{"compound": "trigonal HfZrTa₂Cr₂Te₁₂", "space_group": "P3m1, No. 156", "system": "(0001) face", "method": "ML-r2SCAN+rVV10", "WF [eV]": 5.0}
{"compound": "Y (101̄0)/monolayer Bi₂Se₃ contact", "method": "ML-r2SCAN+rVV10 with HSE06 band edges", "remark": "this method failed a lab check", "Schottky barrier Φn [eV]": -0.5}
{"compound": "CuInTe₂ (110) (I4̄2d) on Mg₂NF (001) (I4₁/amd)", "method": "ML-r2SCAN+rVV10 with HSE06 band edges", "VBM of the film relative to the substrate [eV]": 1.3}
{"compound": "Rb3VO4", "space_group": "Pnma", "system": "(100) surface", "method": "ML-r2SCAN", "specific surface energy [J/m^2]": 0.4}
{"compound": "orthorhombic Ta₇TcW₄", "space_group": "Cmcm, No. 63", "system": "(112) face", "method": "ML-r2SCAN+rVV10", "WF [eV]": 4.5}
{"compound": "CeAl2Si2", "space_group": "P-3m1", "system": "(10-12) surface", "method": "ML-r2SCAN+rVV10", "WF [eV]": 4.1}
{"compound": "K3RbPd2Se4", "space_group": "Immm", "method": "ML-r2SCAN+rVV10", "electron effective mass m* [m0]": 0.7}
{"compound": "orthorhombic Ba₅P₂O₂", "space_group": "Ima2, No. 46", "system": "(010) face", "method": "ML-r2SCAN+rVV10", "specific surface energy [J/m^2]": 0.6}